Surrogate-model predictions

At the surrogate HSE06 level, P on the Ge site next to Y substituting for Ge in diamond-cubic Ge shows a reaction energy gain for P_Ge(+1) + Y_Ge(-1) → P_Ge–Y_Ge(0) of 0.89 eV. According to ML-estimated HSE06, a complex of a Sc_Ga substitution and a zirconium atom occupying a gallium site in beta-Ga2O3 has an equilibrium binding energy at the conduction band's bottom of 0.08 eV.